Values estimated by a neural network for known or invented materials

NbZn3 on ZnO(0001) | ML-r2SCAN with HSE06 band edges (remark: this method failed a lab check) | Schottky barrier to the conduction band: -0.15 eV
thallium copper cadmium fluoride Tl4Cu3CdF12 [Im-3, No. 204] | ML-r2SCAN | electronic part of the relative permittivity at the r²SCAN level: 3.54
TaGaBi2O [Pm-3m] | ML-PBEsol | shear elastic modulus: 26.7 GPa
U2Ta5Cr2P4N4 [I-4, No. 82] | ML-r2SCAN | shear elastic modulus: 107 GPa